{"compound": "Ti₆ThN₂", "space_group": "P4̄2₁m", "method": "ML-r2SCAN", "formation enthalpy [eV per atom]": -0.87}